Machine-learning estimates, not calculations

1. Pnma Ni2Ge(101) on Fm-3m Mg2Ge(111): estimated r²SCAN+rVV10 (remark: this method failed a lab check: work of separation) work of separation (WoS) 1.77 J m-2
2. LaMg (110)/Tl2PtCl6 (110) stack: estimated r²SCAN+rVV10 (remark: this method failed a lab check: work of separation) work of separation (WoS) 2.07 J m-2
3. P63/mmc Sr(0001) on Fm-3m Rh(110): estimated r²SCAN+rVV10 work of separation (WoS) 3.04 J m-2
4. YB2 (11-20)/Bi2Te2Se (0001) stack: estimated r²SCAN+rVV10 (remark: this method failed a lab check: work of separation) work of separation (WoS) 1.27 J m-2
5. CuTe (001)/WN (10-10) stack: estimated r²SCAN+rVV10 work of separation (WoS) 0.49 J m-2
6. TaNi2 (110)/Al (111) stack: estimated r²SCAN+rVV10 work of separation (WoS) 3.76 J m-2
7. Fm-3m YB12(111) on Im-3m Na(110): estimated r²SCAN+rVV10 work of separation (WoS) 1.77 J m-2
8. YIr2 (100)/Nb2AlC (0001) stack: estimated r²SCAN+rVV10 work of separation (WoS) 4.84 J m-2